Machine-learning estimates, not calculations

Formula & Method & Remark & Result \\
\hline
trigonal SrZn₂P₂(101̄1) with an orthorhombic LiC(101) overlayer & ML-r²SCAN+rVV10 & - & separation work 0.85 J/m2 \\
orthorhombic ScAlN₂(010) [wurtzite (10-10)] with a β-W(100) overlayer & ML-r²SCAN+rVV10 & this method failed a lab check: work of separation & separation work 3.53 J/m2 \\
tetragonal CoPt(100) with a hexagonal Ho(101̄0) overlayer & ML-r²SCAN+rVV10 & - & separation work 4.89 J/m2 \\
Fd-3m CoAl2O4(100) on P21/c NdS2(100) & ML-r²SCAN+rVV10 & - & separation work 1.77 J/m2 \\
P63/mmc Ti3AlC2(0001) on P4/nmm NdOBr(001) & ML-r²SCAN+rVV10 & this method failed a lab check: work of separation & separation work 0.91 J/m2 \\
monoclinic PbTi₃O₇(101) with a fcc Au(111) overlayer & ML-r²SCAN+rVV10 & this method failed a lab check: work of separation & separation work 0.61 J/m2 \\
layered LiNbO₂(0001) with a D022 NbGa₃(001) overlayer & ML-r²SCAN+rVV10 & this method failed a lab check: work of separation & separation work 0.84 J/m2 \\
trigonal Ta₂C(011̄1) with a hexagonal Ti₂AlC(0001) overlayer & ML-r²SCAN+rVV10 & - & separation work 4.31 J/m2 \\
rhombohedral Tl₂O(0001) with a zircon-type YVO₄(110) overlayer & ML-r²SCAN+rVV10 & - & separation work 0.35 J/m2 \\
hexagonal Cd(0001) with a tetragonal Hf₃Ge₂(111) overlayer & ML-r²SCAN+rVV10 & - & separation work 2.08 J/m2 \\
Pnma PtGe(001) on P6/mmm ScB2(0001) & ML-r²SCAN+rVV10 & - & separation work 3.39 J/m2 \\
Os(0001)/HfSiO₄(100) interface & ML-r²SCAN+rVV10 & this method failed a lab check: a work of adhesion's change between two substrates & ideal work of separation (W_sep) 1.09 J/m2 \\
cubic LaNi₂(110) with a MAX-phase Ti₂GaN(0001) overlayer & ML-r²SCAN+rVV10 & - & separation work 3.93 J/m2 \\
CsCl-type TbZn(110) with a bcc Li(100) overlayer & ML-r²SCAN+rVV10 & - & separation work 1.5 J/m2 \\
R-3m RbSmO2(0001) on P21/c NdCuS2(001) & ML-r²SCAN+rVV10 & - & separation work 0.56 J/m2 \\
Cmcm Fe3Al2Si4(001) on I4/mmm VNi3(001) & ML-r²SCAN+rVV10 & - & separation work 4.57 J/m2 \\
hexagonal NbN(101̄0) with a β-W(110) overlayer & ML-r²SCAN+rVV10 & - & separation work 4.07 J/m2 \\
Fd-3m Co3O4(110) on Fm-3m CaF2(110) & ML-r²SCAN+rVV10 & - & separation work 1.19 J/m2 \\
P6/mmm NbB2(10-11) on P-3m1 Ti2O(0001) & ML-r²SCAN+rVV10 & - & separation work 4.66 J/m2 \\
AlB2-type YSi₂(112̄0) with a fcc Au(110) overlayer & ML-r²SCAN+rVV10 & - & separation work 2.24 J/m2 \\
cubic CaTe(100) with a hexagonal LaCu₂(0001) overlayer & ML-r²SCAN+rVV10 & this method failed a lab check: work of separation & separation work 0.9 J/m2 \\
zinc-blende ZnTe(100) with a fcc Rh(100) overlayer & ML-r²SCAN+rVV10 & this method failed a lab check: work of separation & separation work 2.62 J/m2 \\
cubic InAs(110) with a cubic MnO(100) overlayer & ML-r²SCAN+rVV10 & - & separation work 0.56 J/m2 \\
C15 NdMg₂(110) with a hexagonal TaB₂(101̄1) overlayer & ML-r²SCAN+rVV10 & - & separation work 2.65 J/m2 \\